Estimates, from a fitted model

Columns: ML-estimated enthalpy of formation from the elements [eV/atom]; ML-estimated atomic volume [Å³ per atom]
Th4V = -0.05 28.7
Rb2NaAmCl6 = -2.3 30.6
Y2.85Th0.15Fe5O12 = -2.6 11.93
Np2S5 = -1.5 20.9
cubic ThPd2 [Fd-3m] = -0.9 20.1
LiNp2Mn = 0.00 20.3
Pa2Ge2O = -1.4 19.02
cubic NpCd3 [Pm-3m] = -0.15 23.1